A fitted model's guesses for real and hypothetical materials (not first-principles results)

crystal; theory; φBn [eV]
Ag(001) on CaTiO3(001) (orthorhombic perovskite structure); ML-r2SCAN+rVV10 with HSE06 band edges; 0.31
interface between Ir(001) and B-type pentoxide-type Nb2O5(110); ML-r2SCAN+rVV10 with HSE06 band edges; 1.36
interface between Pb(111) and rutile-type SnO2(110); ML-r2SCAN+rVV10 with HSE06 band edges; -0.46
interface between Ce(001) and HfO2(100) (polar orthorhombic hafnia type); ML-r2SCAN+rVV10 with HSE06 band edges; 1.42
interface between Cu3Au(111) and ZrO2(−111) (baddeleyite type); ML-r2SCAN+rVV10 with HSE06 band edges; 1.62
Ta(110) on In2O3(01−12) (corundum structure); ML-r2SCAN+rVV10 with HSE06 band edges; -0.66
interface between RuAl(110) and lithium niobate-type LiTaO3(10−10); ML-r2SCAN+rVV10 with HSE06 band edges; 1.41
interface between Mo(110) and fluorite-type CaF2(111); ML-r2SCAN+rVV10 with HSE06 band edges; 3.23
Zn(0001) on SrSnO3(001) (orthorhombic perovskite structure); ML-r2SCAN+rVV10 with HSE06 band edges; 0.20
Ga(010) on ZnTiO3(0001) (ilmenite structure); ML-r2SCAN+rVV10 with HSE06 band edges; 1.57
interface between Cu(001) and sinoite-type Si2N2O(010); ML-r2SCAN+rVV10 with HSE06 band edges; 4.20
interface between Ag(001) and rock salt-type BaO(001); ML-r2SCAN+rVV10 with HSE06 band edges; 1.80
Bi(0001) on CaF2(111) (fluorite structure); ML-r2SCAN+rVV10 with HSE06 band edges; 3.98
interface between Ru(0001) and paratellurite-type TeO2(101); ML-r2SCAN+rVV10 with HSE06 band edges; 1.83
interface between Ce(111) and β-YF3-type YF3(001); ML-r2SCAN+rVV10 with HSE06 band edges; 2.81
interface between CuZn(110) and γ-LiAlO2-type LiAlO2(100); ML-r2SCAN+rVV10 with HSE06 band edges; 2.64